Machine-learning estimates, not calculations

Task: estimate the ML-predicted DFT-HSE06 result for a La atom occupying a C lattice site complexed with Ni at an interstitial site (La_C–Ni_i) in 4H-SiC.
Answer: pairing energy ((La_C-Ni_i)^3+ formed from La_C^2+ + Ni_i^+, positive means attraction) 0.78 eV

Task: estimate the ML-DFT-HSE06 result for interstitial Ga next to interstitial Mn in wurtzite GaN in P63mc.
Answer: pairing energy ((Ga_i-Mn_i)^2+ formed from Ga_i^+ + Mn_i^+, positive means attraction) 0.78 eV

Q: What does ML-predicted DFT-HSE06 give for an O monovacancy complexed with Cu at an interstitial site (V_O–Cu_i) in α-quartz SiO2?
A: The pairing energy (neutral pair from neutral constituents, positive means attraction) is 1.78 eV.

Task: estimate the estimated DFT-HSE06 result for a Ta atom occupying a Zr lattice site complexed with Be at an interstitial site (Ta_Zr–Be_i) in ordered Hf0.5Zr0.5O2 in #7 (ordered alloy phase).
Answer: pairing energy ((Ta_Zr-Be_i)^0 formed from Ta_Zr^0 + Be_i^0, positive means attraction) 0.47 eV

Q: What does surrogate DFT-HSE06 give for a Mn atom occupying a Ga lattice site complexed with the O self-interstitial (Mn_Ga–O_i) in β-Ga2O3 in #12?
A: The pairing energy (Fermi level at the host's own trapped hole's level, positive means attraction) is -0.32 eV.

Q: What does ML-predicted DFT-HSE06 give for substitutional O complexed with Fe at an interstitial site (O_Si–Fe_i) in diamond cubic Si?
A: The pairing energy (Fermi energy at mid-gap, positive means attraction) is 1.41 eV.

Task: estimate the ML-DFT-HSE06 result for a Cu atom occupying a W lattice site complexed with a Mg atom occupying a W lattice site (Cu_W–Mg_W) in 2H-WS2.
Answer: pairing energy ((Cu_W-Mg_W)^0 formed from Cu_W^0 + Mg_W^0, positive means attraction) 1.1 eV

Task: estimate the ML-DFT-HSE06 result for a Cu atom occupying a Ga lattice site complexed with a Sc atom occupying a Ga lattice site (Cu_Ga–Sc_Ga) in zinc-blende GaAs in #216.
Answer: pairing energy (Fermi energy at mid-gap, positive means attraction) 0.03 eV